Estimated by a model fitted to DFT

V$_8$N(100) [P4$_2$/mnm] covered by WTe$_2$(001) [Pmn2$_1$]
functional: surrogate r2SCAN+rVV10
separation work: 1.91 J m-2

CoPt(100) [P4/mmm] covered by Ta$_4$N$_5$(100) [I4/m]
functional: surrogate r2SCAN+rVV10
separation work: 3.05 J m-2

P63/mmc Ta2GaC(0001) on Pnnm CaBr2(010)
functional: surrogate r2SCAN+rVV10
remark: this method failed a lab check: work of separation
separation work: 0.9 J m-2

Fm-3m Yb(110) on Fd-3m Lu2Sn2O7(110)
functional: surrogate r2SCAN+rVV10
remark: this method failed a lab check: work of separation
separation work: 3.49 J m-2

Pnma SrZnO2(001) on Cm ScAl3N4(010) [wurtzite (11-20)]
functional: surrogate r2SCAN+rVV10
separation work: 1.78 J m-2

MoTe$_2$(0001) [P6$_3$/mmc] covered by NaScO$_2$(10$\bar{1}$4) [R$\bar{3}$m]
functional: surrogate r2SCAN+rVV10
separation work: 0.38 J m-2

RuGe(100) [P2$_1$3] covered by Ta$_4$N$_5$(001) [I4/m]
functional: surrogate r2SCAN+rVV10
remark: this method failed a lab check: work of separation
separation work: 2.54 J m-2

P-3m1 HfTe2(0001) on Pm-3m SrHg(110)
functional: surrogate r2SCAN+rVV10
separation work: 0.98 J m-2

Pb$_2$ZrTiO$_6$(110) [I4mm] [perovskite (100)] covered by YNi$_2$(111) [Fd$\bar{3}$m]
functional: surrogate r2SCAN+rVV10
remark: this method failed a lab check: work of separation
separation work: 2.68 J m-2

GaSb(110) [F$\bar{4}$3m] covered by Ta(110) [Im$\bar{3}$m]
functional: surrogate r2SCAN+rVV10
remark: this method failed a lab check: work of separation
separation work: 2.54 J m-2

Pnma Co2Si(001) on Im-3m Cs(110)
functional: surrogate r2SCAN+rVV10
separation work: 1.01 J m-2

GaBO$_3$(10$\bar{1}$1) [R$\bar{3}$c] covered by BaSe(100) [Fm$\bar{3}$m]
functional: surrogate r2SCAN+rVV10
separation work: 1.09 J m-2